Formula, Space group, Theory, Vibrational free energy F_vib at T = 1000 K [meV per atom]
Mo₉Te₁₁, P6₃/m, ML-DFT-r2SCAN, -440
Zn4MnTe5, P3m1, ML-DFT-r2SCAN, -481
La₂MnSb₂, P6₃/mmc, ML-DFT-r2SCAN, -496
KNaP₂Se₆, P3̄1c, ML-r2SCAN+rVV10, -442
Zn₂BeTe₂Se, Pbcm, ML-r2SCAN+rVV10, -403
RbNbAu2S2, I222, ML-r2SCAN+rVV10, -480
HfSn₂O₆, P4₂/mnm, ML-r2SCAN+rVV10, -203
LiPm₁₀NdGe₁₀, P2₁/c, ML-DFT-r2SCAN, -458
CsPu₂O₆, P1̄, ML-r2SCAN+U, -311
HgBeTe₂, Pmc2₁, ML-DFT-r2SCAN, -457
BSbO₄, Pna2₁, ML-DFT-r2SCAN, -112
Mg2SnS4, I-42m, ML-DFT-r2SCAN, -335
Cs₂Rb₅Au₃O₂, I4/mmm, ML-DFT-r2SCAN, -606
CaSr₂Y₆O₁₂, P6̄, ML-DFT-r2SCAN, -263
Sr₆NbZn₃Cu₃Se₆O₈, Cmcm, ML-DFT-r2SCAN, -363
Rb2MnGa2O2F9, Pbam, ML-r2SCAN+U, -295
CaIn₆Sn₆, P6/mmm, ML-DFT-r2SCAN, -588
chalcopyrite MgSnSb₂, -, ML-r2SCAN+rVV10, -465
Gd(SeO4)F, Pnma, ML-DFT-r2SCAN, -252
VNbN, P4/nmm, ML-DFT-r2SCAN, -225
perovskite dysprosium chromite, -, ML-r2SCAN+U, -203
C₈H₂Ni₂O₆, R3m, ML-r2SCAN+rVV10, -62
RbYS₂, R3̄m, ML-r2SCAN+rVV10, -399
LiCoSiO₄, P4₁22, ML-r2SCAN+U, -98
Ag2SiTe3, Cmc21, ML-r2SCAN+rVV10, -511
RbRhO₂, R3̄m, ML-r2SCAN+rVV10, -249
CaTi₂O₅, P2/c, ML-DFT-r2SCAN, -196
Li₂CdCl₄, I4/mmm, ML-r2SCAN+rVV10, -394
Ag₂CoCl₄, Pnma, ML-r2SCAN+U, -490
CdMgS2, Cm, ML-DFT-r2SCAN, -359
NaGdSe2, R-3m, ML-r2SCAN+rVV10, -452
SrMn2(PO4)3, C2, ML-r2SCAN+U, -151